Machine-learning estimates, not calculations

Q: What does estimated r2SCAN+rVV10 give for Cmcm ZrSi(010) on C2/m Hf2Te(001)?
A: The work of separation is 1.55 J/m².

Task: estimate the estimated r2SCAN+rVV10 result for rhombohedral molybdenum diboride (10-14) deposited on hexagonal LaGa2 (10-11).
Answer: work of separation 2.6 J/m²

Task: estimate the estimated r2SCAN+rVV10 result for orthorhombic copper monotelluride (001) deposited on cubic rubidium calcium fluoride (100) (remark: this method failed a lab check: work of separation).
Answer: work of separation 0.21 J/m²

Task: estimate the estimated r2SCAN+rVV10 result for trigonal zirconium ditelluride (0001) deposited on rhombohedral Ba2PCl (01-12) (remark: this method failed a lab check: work of separation).
Answer: work of separation 0.47 J/m²